Sc2SiSe5 (space group Imm2); ML-r2SCAN+rVV10; hole eff. mass (c direction): 2.84 m₀